Neural-network predictions for real and hypothetical materials

At the ML-DFT (r2SCAN) level, LaNiGaSn2 intermetallic in P4/nmm, #129 shows an incompressibility K of 82 GPa.
According to ML-DFT (r2SCAN), Co2MoO4(TeO3) in P21, #4 has a longitudinal g_max of 79 mV m/N.
At the ML-r2SCAN+rVV10 shifted to the HSE06 gap level, Cs5Ag10As2P3S20 in I222 shows a photon energy hν at the 1 per micron onset of direct absorption of 2.88 eV.
At the ML-DFT (r2SCAN) level, Ca2Pd5Sb2 in P4/mmm shows an electronic density of states at the Fermi level N(E_F) of 0.358 per eV per atom.
According to ML-DFT (r2SCAN), Ti2Ta2Pt intermetallic in I4/mmm, #139 has a minimum principal-axis bare plasma energy ħω_p,min of 3.50 eV.
According to ML-DFT (r2SCAN), Sc4AlC3 (scandium aluminum carbide) in P63/mmc, #194 has an interband imaginary permittivity ε″ at 1 eV of 16.3.
According to ML-DFT (r2SCAN), BaY2ZnO5 (barium yttrium zinc oxide) in Pnma, #62 has an absolute infrared intensity of the most intense band of 1253 km/mol.
At the ML-DFT (r2SCAN) level, Ca3La5GeSbAs6 in Cc, #9 shows an interband imaginary permittivity ε″ at 2 eV of 7.9.